# Properties predicted by machine learning for known or invented materials (not first-principles results)

formula; method; remark; work of separation W_sep [J/m^2]
sodium(110)/yttrium disilicate (111) interface; ML-r2SCAN+rVV10; this method failed a lab check; 0.53